Learned estimates of DFT results for real and hypothetical materials:

When CrRh2Pt8 (C2/m) is calculated with ML-r2SCAN meta-GGA, the shear elastic modulus is 95 GPa. When NbTc4Si3 (I4/mcm) is calculated with ML-r2SCAN meta-GGA, the shear elastic modulus is 102 GPa. When Zn15B9Pt35Rh10 (Pmma) is calculated with ML-r2SCAN meta-GGA, the shear elastic modulus is 78 GPa. We ran ML-r2SCAN+rVV10 on LaGaSiTe (P-3m1) and found that its shear elastic modulus is 15 GPa. When In3GaBi4 (I-42m) is calculated with ML-r2SCAN+rVV10, the shear elastic modulus is 17 GPa. We ran ML-r2SCAN+rVV10 on AlAsP2 (Pbcm) and found that its shear elastic modulus is 35 GPa. We ran ML-r2SCAN meta-GGA on Sc26As4P6Pd39 (P-1) and found that its shear elastic modulus is 43 GPa. We ran ML-r2SCAN meta-GGA on ZrTi2Sb (Cmcm) and found that its shear elastic modulus is 53 GPa. We ran ML-r2SCAN+rVV10 on Ba3Zr9PPt5 (C2/m) and found that its shear elastic modulus is 28 GPa. We ran ML-r2SCAN+rVV10 on IrRh3Bi8 (P1) and found that its shear elastic modulus is 40 GPa. We ran ML-r2SCAN meta-GGA on CuGaRhO4 (P4122) and found that its shear elastic modulus is 59 GPa. When YbAl31O48 (R3) is calculated with ML-r2SCAN meta-GGA, the shear elastic modulus is 150 GPa. When Mg15Al9O14 (P-43n) is calculated with ML-r2SCAN+rVV10, the shear elastic modulus is 57 GPa. We ran ML-r2SCAN meta-GGA on PtTi7O16 (R3c) and found that its shear elastic modulus is 71 GPa. When KLiAgAsS4 (P31) is calculated with ML-r2SCAN+rVV10, the shear elastic modulus is 13 GPa. We ran ML-r2SCAN+U on BeFe2Ti3(PO4)6 (P1) and found that its shear elastic modulus is 53 GPa. When SrAlTa (I-4m2) is calculated with ML-r2SCAN meta-GGA, the shear elastic modulus is 24 GPa. When kappa-Hf9Mo4B is calculated with ML-r2SCAN+rVV10, the shear elastic modulus is 68 GPa. We ran ML-r2SCAN meta-GGA on Cl2Ni2Cu (Cmmm) and found that its shear elastic modulus is 17 GPa. We ran ML-r2SCAN+rVV10 on La6YLuTe6 (P1) and found that its shear elastic modulus is 29 GPa. We ran ML-r2SCAN meta-GGA on Zr2Te3As (Pm) and found that its shear elastic modulus is 23 GPa. When CuNiO2 (C2/m) is calculated with ML-r2SCAN+U+rVV10, the shear elastic modulus is 71 GPa. We ran ML-r2SCAN meta-GGA on Y3Fe2Ni2Ag2 (P-31m) and found that its shear elastic modulus is 30 GPa. We ran ML-r2SCAN+U+rVV10 on LiTiGe2O7 (Cc) and found that its shear elastic modulus is 39 GPa.